Estimated by a model fitted to DFT

crystal & space group & case & method & remark & result \\
\hline
rutile GeO2 & - & substitutional Na on the Ge sublattice beside Ga on the Ge site & ML-predicted HSE06 & shallow levels aren't counted & transition level above valence band (0/-1) 0.87 eV \\
4H-SiC & #186 & vanadium substitutional on silicon paired with the beryllium interstitial & estimated HSE06 & shallow levels aren't counted & ε(+1/+2) − E$_v$ 0.71 eV \\